Machine-learning estimates, not calculations

- Fe3Si(110) grown on SnO2(100): ML-estimated r2SCAN+rVV10 (remark: this method failed a lab check: work of separation) work of separation 2.85 J/m2
- VB2(10-11) grown on hexagonal BN(0001): ML-estimated r2SCAN+rVV10 (remark: this method failed a lab check: work of separation) work of separation 0.35 J/m2
- AlGaN2(100) [wurtzite (11-20)] grown on cubic CdSe(110): ML-estimated r2SCAN+rVV10 work of separation 0.69 J/m2
- Al(001) on MgF2(110) (rutile structure): ML-estimated r2SCAN+rVV10 (remark: this method failed a lab check: a work of adhesion's change between two substrates) work of separation 0.41 J/m2
- Cu3Sn(100) grown on BaAgSb(0001): ML-estimated r2SCAN+rVV10 (remark: this method failed a lab check: work of separation) work of separation 0.76 J/m2
- ZrSi(001) grown on ScTaO4(010): ML-estimated r2SCAN+rVV10 (remark: this method failed a lab check: work of separation) work of separation 1.16 J/m2
- Cu(100) grown on HfW2(111): ML-estimated r2SCAN+rVV10 work of separation 4.16 J/m2
- WB2(0001) grown on ZnSiO3(100): ML-estimated r2SCAN+rVV10 (remark: this method failed a lab check: work of separation) work of separation 2.5 J/m2
- P6/mmm YbSi2(11-20) on I4/mcm Zr2Si(211): ML-estimated r2SCAN+rVV10 work of separation 2.61 J/m2
- CuPd(110) on Sn-ended SrSnO3(010) (orthorhombic perovskite structure): ML-estimated r2SCAN+rVV10 (remark: this method failed a lab check: a work of adhesion's change between two substrates) work of separation 1.76 J/m2
- SrMg(110) grown on VN(100): ML-estimated r2SCAN+rVV10 work of separation 1.4 J/m2
- LiRhO2(0001) grown on rhombohedral Al2O3(0001): ML-estimated r2SCAN+rVV10 work of separation 1.98 J/m2
- PdSb2(100) grown on V(100): ML-estimated r2SCAN+rVV10 work of separation 2.93 J/m2
- AuZn(100) grown on ScSb(100): ML-estimated r2SCAN+rVV10 work of separation 1.46 J/m2
- P42/mnm Ti2N(110) on I41/amd ThSiO4(100): ML-estimated r2SCAN+rVV10 (remark: this method failed a lab check: work of separation) work of separation 1.93 J/m2
- ZnSiAs2(100) grown on LiH(100): ML-estimated r2SCAN+rVV10 work of separation 0.26 J/m2